{"compound": "Hf2MgCdO6", "space_group": "#146", "method": "ML-r2SCAN meta-GGA", "remark": "without LO-TO splitting", "highest Γ-point phonon frequency [cm^-1]": 688}
{"compound": "amorphous germanium-silicon-tellurium (31 at.% Ge, 7 at.% Si and 62 at.% Te)", "method": "ML-r2SCAN+rVV10", "remark": "a learned potential made the glass", "dens. [g/cm3]": 5.19}